Sc3Ru3Zr2Ga (space group P-62m); ML-DFT-r2SCAN; RMS Fermi velocity 3.02 ×10⁵ m/s
Mg3PdGa12 (space group P4/mmm); ML-DFT-r2SCAN; RMS Fermi velocity 11.0 ×10⁵ m/s